Estimates for ideal, clean interfaces

Calculations on I4/mcm Zr2Si(001) on I4/mmm TaNi2(001) with estimated r²SCAN+rVV10 yield an ideal work of separation of 4.26 J/m².
With estimated r²SCAN+rVV10, we obtain for a Rb2S(111)/SiC2N4(111) junction an ideal work of separation of 1.07 J/m².
Calculations on an Ag(111)/YPo(100) junction with estimated r²SCAN+rVV10 yield an ideal work of separation of 1.19 J/m².
With estimated r²SCAN+rVV10, we obtain for a NbGa3(101)/MgTe(10-10) junction (remark: this method failed a lab check: work of separation) an ideal work of separation of 1.11 J/m².
With estimated r²SCAN+rVV10, we obtain for Ca(111)/MoN(10−11) (remark: this method has passed no lab check, and failed one on pairs that react) an ideal work of separation of 2.66 J/m².
With estimated r²SCAN+rVV10, we obtain for RuAl(110)/corundum-type In2O3(0001) (remark: this method failed a lab check: a work of adhesion's change between two substrates) an ideal work of separation of 1.69 J/m².
With estimated r²SCAN+rVV10, we obtain for a BaNb2O6(010)/InTaO4(110) junction an ideal work of separation of 1 J/m².
With estimated r²SCAN+rVV10, we obtain for a Nb3Ge(110)/NiAl(110) junction an ideal work of separation of 3.8 J/m².